RbSr₄InGe₆ (C2); ML-r2SCAN meta-GGA; C11 73 GPa
Rb₂KHoF₆ (P2₁/c); ML-r2SCAN meta-GGA; C11 53 GPa
C₉H₆YN₃O₇ (P-1); ML-r²SCAN+rVV10; C11 52 GPa
Ni3SnTe4 (I-42m); ML-r²SCAN+rVV10; C11 92 GPa
YPd₄Ge (Cmmm); ML-r2SCAN meta-GGA; C11 200 GPa
BaPtAuSn₅ (P-4b2); ML-r2SCAN meta-GGA; C11 89 GPa
trirutile-type Bi₂MgO₆; ML-r2SCAN meta-GGA; C11 180 GPa
Sc₅Mn₄Rh (P4/mmm); ML-r2SCAN meta-GGA; C11 122 GPa
CoW₂Ga₄ (Immm); ML-r2SCAN meta-GGA; C11 291 GPa
La₂ZrTaN₅ (P3); ML-r2SCAN meta-GGA; C11 312 GPa
Ba₄Ac₃In (Amm2); ML-r2SCAN meta-GGA; C11 33 GPa
GaLuO₂(O₂) (Cmc2₁); ML-r²SCAN+U; C11 271 GPa
Pt₃CuO₆ (Cmmm); ML-r2SCAN meta-GGA; C11 363 GPa
Zr₅Ge₃P (P6₃/mcm); ML-r2SCAN meta-GGA; C11 269 GPa
C₆H₃ClN₂O₄ (P2₁2₁2₁); ML-r²SCAN+rVV10; C11 23 GPa
CTi₂N₃ (Immm); ML-r2SCAN meta-GGA; C11 423 GPa
Ba₃Ra₃Ti₂PdRuO₁₄ (P3); ML-r2SCAN meta-GGA; C11 204 GPa
CaAlO₃ (C2/c); ML-r2SCAN meta-GGA; C11 186 GPa
Sc2SnSe4 (Fd-3m); ML-r²SCAN+rVV10; C11 64 GPa
CaCo₂Zn₆ (P-1); ML-r2SCAN meta-GGA; C11 141 GPa
K₄PbO₃ (P2₁); ML-r²SCAN+rVV10; C11 52 GPa
Hf4Rh3Cu4 (Immm); ML-r2SCAN meta-GGA; C11 236 GPa
Ti₅V₄In (P4/mmm); ML-r2SCAN meta-GGA; C11 168 GPa
BiMgSe2 (R-3m); ML-r2SCAN meta-GGA; C11 84 GPa